Approximate values from a learned model for known or invented materials (not calculations):

ML-r2SCAN shifted to the HSE06 gap + SOC run on BiRhSeCl4 [I-4, tetragonal] finished: birefringence at 589 nm = 0.20
ML-r2SCAN+rVV10 shifted to the HSE06 gap run on Si2TeS2 [Cc, monoclinic] finished: birefringence at 589 nm = 0.4
ML-r2SCAN+rVV10 shifted to the HSE06 gap run on K2LaBiS4 [P2/m, monoclinic] finished: birefringence at 589 nm = 0.3
ML-r2SCAN shifted to the HSE06 gap run on HfZrGa4O10 [C2/c, monoclinic] finished: birefringence at 589 nm = 0.06
ML-r2SCAN+rVV10 shifted to the HSE06 gap run on C2H8Br3NSn [C2/c, monoclinic] finished: birefringence at 589 nm = 0.07
ML-r2SCAN+rVV10 shifted to the HSE06 gap run on SrMgTlGaSe8 [P4/nbm, tetragonal] finished: birefringence at 589 nm = 0.4
ML-r2SCAN+rVV10 shifted to the HSE06 gap run on FrK3Zr2I3Br9 [P-3m1, trigonal] finished: birefringence at 589 nm = 0.03
ML-r2SCAN+U shifted to the HSE06 gap run on Ca6Cr2UO12 [P-1, triclinic] finished: birefringence at 589 nm = 0.05
ML-r2SCAN shifted to the HSE06 gap run on RbSc3Se5 [C2/m, monoclinic] finished: birefringence at 589 nm = 0.24
ML-r2SCAN+rVV10 shifted to the HSE06 gap run on Zn2Sn2AsP3 [C2, monoclinic] finished: birefringence at 589 nm = 0.11
ML-r2SCAN+rVV10 shifted to the HSE06 gap run on calcium chloride iodide [Cmcm, orthorhombic] finished: birefringence at 589 nm = 0.06
ML-r2SCAN+rVV10 shifted to the HSE06 gap run on Sb6O13(SeO3)2 [P63/m, hexagonal] finished: birefringence at 589 nm = 0.04
ML-r2SCAN shifted to the HSE06 gap run on NaNpV2O8 [C2/m, monoclinic] finished: birefringence at 589 nm = 0.10
ML-r2SCAN+rVV10 shifted to the HSE06 gap run on RbAgThSe3 [Cmcm] finished: birefringence at 589 nm = 0.24
ML-r2SCAN+rVV10 shifted to the HSE06 gap run on RbKCa2Cl6 [R3] finished: birefringence at 589 nm = 0.004
ML-r2SCAN+rVV10 shifted to the HSE06 gap run on C6H12BO4N2Br [P1] finished: birefringence at 589 nm = 0.12
ML-r2SCAN+U+rVV10 shifted to the HSE06 gap run on C10H26Si3N4O20P4 [P-1] finished: birefringence at 589 nm = 0.09
ML-r2SCAN+rVV10 shifted to the HSE06 gap run on F16H14N4OS [P-1, triclinic] finished: birefringence at 589 nm = 0.022
ML-r2SCAN+U shifted to the HSE06 gap run on Ni11O14 [P-1] finished: birefringence at 589 nm = 0.5
ML-r2SCAN+rVV10 shifted to the HSE06 gap run on CsAgTcCl6 [P-31c, trigonal] finished: birefringence at 589 nm = 0.07
ML-r2SCAN shifted to the HSE06 gap run on Ba2MgVO4F3 [P21, monoclinic] finished: birefringence at 589 nm = 0.09
ML-r2SCAN shifted to the HSE06 gap run on KAg(BH4)2 [Pccm, orthorhombic] finished: birefringence at 589 nm = 0.017
ML-r2SCAN+rVV10 shifted to the HSE06 gap run on FeRhCl6 [C2] finished: birefringence at 589 nm = 0.20
ML-r2SCAN shifted to the HSE06 gap run on BaInI2F [P4/nmm, tetragonal] finished: birefringence at 589 nm = 0.18